Estimates, from a fitted model

# ML-estimated low-frequency dielectric constant; ML-estimated shear modulus [GPa]; ML-estimated indentation hardness [HV]; ML-estimated thermal conductivity κ [W/m·K]; ML-estimated Debye θ [K]
ZnTeO<sub>4</sub>: 12.0 73 758 10.7 474
BiInS<sub>3</sub>: 36.0 21.2 150 0.82 213
Dy<sub>2</sub>Na<sub>2</sub>SiC<sub>8</sub>O<sub>18</sub>: 5.8 21.1 386 2.02 367
Rb<sub>4</sub>MnGe<sub>3</sub>H<sub>24</sub>N<sub>14</sub>: 6.4 16.8 237 2.09 346
Sr<sub>2</sub>MgN<sub>2</sub>: 15.1 35.8 498 2.80 353
O<sub>0.04</sub>I<sub>0.96</sub>: 6.9 4.83 55 0.64 97.7
TeN<sub>2</sub>: 12.4 16.0 266 7.3 214
Ba<sub>2</sub>YbNbCe<sub>0.0153</sub>La<sub>0.0027</sub>O<sub>6.036</sub>: 34.5 71 845 3.00 400